Surrogate-model predictions

formula & case & method & binding energy of the complex ((Cl_C-Mn_i)[+4] from Cl_C[+2] + Mn_i[+2], energy released on pairing) [eV] \\
\hline
diamond (carbon) & Cl-Mn pair (Cl_C–Mn_i) & surrogate hybrid DFT (HSE06) & -1.95 \\